Estimates for ideal, clean interfaces

- film of cubic ZrN (100) on zircon-type ZrSiO4 (110): ML-r2SCAN+rVV10 (remark: this method failed a lab check: work of separation) interfacial work of separation 1.05 J/m^2
- Fe(110) on Bi2O3(−101) (bismite structure): ML-r2SCAN+rVV10 (remark: this method failed a lab check: a work of adhesion's change between two substrates) interfacial work of separation 1.72 J/m^2
- film of B2 YAg (100) on body-centered tetragonal In (110): ML-r2SCAN+rVV10 interfacial work of separation 2.19 J/m^2
- P-6m2 WC(10-10) on P6/mmm LaGa2(0001): ML-r2SCAN+rVV10 interfacial work of separation 3.54 J/m^2
- film of cubic InP (110) on tetragonal Bi2O2Te (112): ML-r2SCAN+rVV10 interfacial work of separation 0.71 J/m^2
- film of bcc Ta (110) on tetragonal Ti5Se4 (110): ML-r2SCAN+rVV10 interfacial work of separation 2.39 J/m^2
- P63/mmc Hf2S(0001) on Im-3m Cs(110): ML-r2SCAN+rVV10 interfacial work of separation 1.29 J/m^2
- film of cubic LaMg2 (111) on tetragonal TiAl (001): ML-r2SCAN+rVV10 interfacial work of separation 2.6 J/m^2
- film of cubic Cu3TaSe4 (110) on cubic ScN (100): ML-r2SCAN+rVV10 interfacial work of separation 0.69 J/m^2
- film of perovskite GdGaO3 (100) on rhombohedral SrCN2 (01-12): ML-r2SCAN+rVV10 interfacial work of separation 1.65 J/m^2
- Tl(0001) on ZrN(001) (rock salt structure): ML-r2SCAN+rVV10 (remark: this method has passed no lab check, and failed one on pairs that react) interfacial work of separation 1.17 J/m^2
- Hf (0001) on anatase-type TiO2 (101): ML-r2SCAN+rVV10 (remark: this method failed a lab check: a work of adhesion's change between two substrates) interfacial work of separation 2.67 J/m^2
- Al3Sc (111) on rutile-type TiO2 (100): ML-r2SCAN+rVV10 (remark: this method failed a lab check: a work of adhesion's change between two substrates) interfacial work of separation 1.19 J/m^2
- film of rhombohedral Bi3Se4 (0001) on cubic YH2 (110): ML-r2SCAN+rVV10 interfacial work of separation 2.05 J/m^2
- film of rhombohedral CaCN2 (01-12) on orthorhombic KCuO2 (110): ML-r2SCAN+rVV10 interfacial work of separation 0.42 J/m^2
- film of cubic ZrO2 (111) on orthorhombic KCuO2 (110): ML-r2SCAN+rVV10 interfacial work of separation 0.33 J/m^2
- film of cubic MgAg (100) on tetragonal ZrO2 (001): ML-r2SCAN+rVV10 (remark: this method failed a lab check: work of separation) interfacial work of separation 1.31 J/m^2
- CuAu (101) on Mo2N (001): ML-r2SCAN+rVV10 (remark: this method has passed no lab check, and failed one on pairs that react) interfacial work of separation 2.79 J/m^2
- film of tetragonal ScVO4 (101) on cubic Li2S (110): ML-r2SCAN+rVV10 interfacial work of separation 0.93 J/m^2
- film of hexagonal YCu5 (11-21) on fcc Au (110): ML-r2SCAN+rVV10 interfacial work of separation 3.11 J/m^2
- C2/m Ni3Sn4(100) on Im-3m W(110): ML-r2SCAN+rVV10 interfacial work of separation 3.61 J/m^2
- R-3m Y2C(0001) on P-31m CdAs2O6(10-11): ML-r2SCAN+rVV10 (remark: this method failed a lab check: work of separation) interfacial work of separation 4.56 J/m^2
- film of L12 Ni3Si (110) on tetragonal RbN3 (112): ML-r2SCAN+rVV10 (remark: this method failed a lab check: work of separation) interfacial work of separation 1.01 J/m^2
- 4H SiC(0001)A on Fm-3m Cs2GeF6(111): ML-r2SCAN+rVV10 interfacial work of separation 0.66 J/m^2
- AgMg (110) on IrSi (011): ML-r2SCAN+rVV10 (remark: this method has passed no lab check, and failed one on pairs that react) interfacial work of separation 2.49 J/m^2
- film of orthorhombic Ni2Ge (100) on orthorhombic BaPd (010): ML-r2SCAN+rVV10 interfacial work of separation 1.64 J/m^2
- P4/nmm ThOSe(001) on P-3m1 La2O2Se(01-11): ML-r2SCAN+rVV10 interfacial work of separation 0.6 J/m^2
- film of delafossite PtCoO2 (0001) on orthorhombic KNbO3 (100): ML-r2SCAN+rVV10 (remark: this method failed a lab check: work of separation) interfacial work of separation 0.85 J/m^2
- film of TaN (11-20) [P-62m] on tetragonal TaO2 (110): ML-r2SCAN+rVV10 interfacial work of separation 1.41 J/m^2
- film of trigonal Co2AlSi2 (0001) on orthorhombic La3TaO7 (110): ML-r2SCAN+rVV10 (remark: this method failed a lab check: work of separation) interfacial work of separation 1.54 J/m^2
- P63/mmc Mg(10-10) on P213 PdGa(110): ML-r2SCAN+rVV10 interfacial work of separation 2.48 J/m^2
- Mg (0001) on α-silicon nitride-type Si3N4 (10−10): ML-r2SCAN+rVV10 (remark: this method failed its lab check) interfacial work of separation 2.25 J/m^2